{"compound": "La2Au6Ga3", "space_group": "R-3c", "method": "ML-r2SCAN", "colour parameter L*": 79.1}